Wherever a method is named below, the value is a machine-learned estimate of what it would give, not a calculation or measurement. Some random noise has been added.

The work of separation (relaxed separated slabs minus the joined interface, per unit area, with the impurity on its preferred side) for the In(101)/NiSi(011) (MnP structure) boundary decorated with Mn impurities at 7.1e14 cm⁻² (remark: this method has passed no lab check, and failed one on pairs that react), according to estimated r2SCAN+rVV10, is 2.5 J/m².
For the neutral-pair binding energy for one Fe atom in an interstitial position immediately neighbouring an interstitial Ta atom in germanium, the estimated HSE06 value is 2.0 eV.
For the defect in Ge (Fd-3m) made by adding one N atom in an interstitial position to a dopant-vacancy complex of composition C2V, the neutral-interstitial binding energy expected from estimated HSE06 is about 3.8 eV.
As for the nearest-neighbour pair of an extra Nb atom between lattice sites and the Cr-on-Al substitution in θ-Al2O3, the binding energy (separated minus paired, all defects neutral) with estimated HSE06 comes out at about 3.7 eV.
Modelling the TiNiGa/Ge(110) heterointerface hosting the Be_Ge substitutional defect (remark: an idealized interface) with estimated r2SCAN, one finds that the dopant segregation energy is -0.7 eV.
As for W occupying one Si site as a nearest neighbour of an interstitial Li atom in SiC (P63mc) (remark: all defects neutral), the defect-defect binding energy with estimated HSE06 comes out at about 2.4 eV.
Estimated r2SCAN | an interface between TiN and Si(110) containing Ge at a site normally held by Si (remark: an idealized interface) | interfacial segregation energy | -0.4 eV
Modelling the Ag(111)-on-α-MoB-type WB(112) interface carrying Ti at an areal density of 3.5 nm^-2 (remark: this method has passed no lab check, and failed one on pairs that react) with estimated r2SCAN+rVV10, one finds that the impurity-modified work of separation is 2.8 J/m².
The value we adopt for the estimated r2SCAN segregation energy per dopant atom of Bi substituting for Ge at the interface of Sr on Ge(111) (remark: an idealized interface) is -0.87 eV.
For the dopant segregation energy (positive if the dopant prefers the semiconductor interior to every interface site) for the CoSi2/Ge(001) interface with a single Ti interstitial (remark: an idealized interface), the estimated r2SCAN value is -3.3 eV.
With estimated r2SCAN+rVV10, the relaxed separation work (lower of the values for leaving the impurity on the film or on the substrate) for TiN(001) (rock salt structure) coated with Sn(100), with Cl at a dose of 6.7e14 cm^-2 at the boundary (remark: this method has passed no lab check, and failed one on pairs that react) is 0.61 J/m².
